According to ML-r²SCAN+rVV10, ordered GaAs$_{0.75}$P$_{0.25}$ [P$\bar{4}$3m, cubic] has an average linear thermal expansion coefficient at 300 K of 6.0 ×10⁻⁶ K⁻¹. At the ML-r²SCAN with HSE06 band edges level, interstitial H in Ba2Mg2P3 [C2/m] (in the growth that favours it most) (remark: further charges may be stable) shows a formation energy ΔE$_{f}$ with the Fermi level at the center of the bandgap of 0.85 eV. According to ML-r²SCAN, the crystalline Ti$_{3}$WC$_{4}$–zirconia interface, with 7 O/nm² at the interface (remark: a learned potential made the glass) has a work of adhesion W$_{ad}$ for rigid separation of 3.14 J m-2. According to ML-r²SCAN, the (1$\bar{1}$1) surface plane of Ba$_{2}$Y$_{2}$HfTi$_{3}$O$_{10}$N$_{2}$ [P1, triclinic] has a γ$_{surf}$ of 1.25 J m-2. According to ML-r²SCAN+rVV10, the tetragonal molybdenum dioxide (100)/monoclinic arsenic triselenide (010) interface, fit 2 (remark: this method failed a lab check) has a work of separation of 0.24 J m-2. At the ML-r²SCAN level, Sr$_{3}$Ag$_{2}$Ga$_{2}$O$_{5}$Se$_{2}$ [I4/mmm, tetragonal] (calculated at 300 K) shows a phonon thermal conductivity of the isotopically pure crystal of 1.46 W/(m K). According to ML-r²SCAN+rVV10, CsNa$_{3}$Y$_{8}$Ag$_{4}$Te$_{12}$S$_{4}$ [R3m, rhombohedral] has an incompressibility of 41.7 GPa. According to ML-r²SCAN, a film of tantalum on indium arsenide (110) has an interfacial energy of 0.20 J m-2.